crystal	symmetry	case	theory	remark	result
BeAlGe3	Fmm2	-	ML-DFT (r2SCAN)	-	shear modulus 40.5 GPa
NaSn3Se6	C2/m	-	ML-r²SCAN+rVV10, from the Fermi surface	-	mean plasma frequency 2.31 eV
CaNi4Au	P6/mmm	-	ML-DFT (r2SCAN)	-	shear modulus 61 GPa
CoF3	P6/mmm	-	ML-DFT (r2SCAN)	-	predicted band gap 1.17 eV
BaAg2O2	I4_1/amd	N incorporated on the O sublattice (NO)	ML-hybrid DFT (HSE06)	further charges may be stable	transition level above valence band (+1/0) 0.56 eV
a-Mo-Nb-Co (31 at.% Nb and 8 at.% Co, balance Mo)	-	-	ML-DFT (r2SCAN)	a learned potential made the glass	formation energy 0.25 eV/atom
BaSr2Zn6Mo3N12	P4	-	ML-hybrid DFT (HSE06)	-	predicted band gap 2.91 eV
C26H30Co4S4	P-1	-	ML-r²SCAN+rVV10	-	mean electron mass 8.7 electron masses
MgSe	P6_3mc	v(Se) migration, ion charge: -2, path: the easiest	ML-r²SCAN on a learned potential's paths	-	migration barrier 1.25 eV
C2H7IN6	Pna21	-	ML-r²SCAN+rVV10	-	predicted band gap 3.73 eV
NaGa4Bi2I13Br4	P-31m	-	ML-r²SCAN+rVV10	-	hole mass 3.5 m_e
Rb2Na3Y2Bi3S5	Cmmm	-	ML-optB86b-vdW	-	predicted band gap 0.00 eV
cubic Fe3O4(110) deposited on tetragonal CuGaTe2(110)	-	-	ML-r²SCAN+rVV10 with HSE06 band edges	this method failed a lab check	electron barrier 0.79 eV
Ba3RhZn	Pmmn	(001) surface	ML-DFT (r2SCAN)	-	work function 2.24 eV
non-crystalline Si-Ge-As-Sb (36 at.% Ge, 16 at.% As and 6 at.% Sb, balance Si)	-	-	ML-r²SCAN with HSE06's shift	a learned potential made the glass; this method failed a lab check	predicted Tauc gap 0.81 eV
BaCa2LaAl2In4	I-4m2	-	ML-DFT (r2SCAN)	-	energy of formation -0.52 eV per atom
Ce4V4O13	F-43m	-	ML-DFT (r2SCAN)	-	predicted band gap 0.00 eV
Ba6SrY2Zn18	P6/mmm	-	ML-DFT (r2SCAN)	-	plasma frequency 3.18 eV
P-3m1 Sm2O2S(01-11) on I4/mmm SrO2(001)	-	-	ML-r²SCAN+rVV10 with HSE06 band edges	4f levels left out	valence offset (film less substrate) 0.71 eV
BaLa2Se3	P-3m1	-	ML-DFT (r2SCAN)	-	shear modulus 30.3 GPa
AlAs/InP1−xSbx (x = 0.5) heterojunction, pseudomorphic on InSb(001)	-	-	ML-HSE06+SOC	this method failed a lab check	hole barrier from the first layer into the second -0.19 eV
β-(InxGa1−x)2O3 (x = 0.125)/β-AlInxGa1−xO3 (x = 0.5) heterojunction, pseudomorphic on β-Al0.25In0.5Ga1.25O3(010)	-	-	an ML model of a dielectric-dependent hybrid+SOC	this method failed a lab check	hole barrier from the first layer into the second 0.06 eV
MnNbBe4	F-43m	-	ML-DFT (r2SCAN)	-	bulk modulus 151 GPa
Co6Sn2B	Fm-3m	-	ML-DFT (r2SCAN)	-	shear modulus 66 GPa